Surrogate-model predictions

{"compound": "Si2N2O", "space_group": "Cmc21", "system": "O on N's site next to Sr on Si's site", "method": "ML-estimated HSE", "remark": "shallow levels aren't counted", "transition level above valence band (+1/0) [eV]": 1.12}
{"compound": "A-La2O3", "system": "Sn–Al complex (Sn(La)–Al(La))", "method": "ML-predicted HSE", "remark": "shallow levels aren't counted", "transition level above valence band (+2/+1) [eV]": 0.6}